{"formula": "RbLi3TiS4", "sg": "P2_1/m", "xc": "ML-HSEsol", "estimated energy band gap [eV]": 3.54}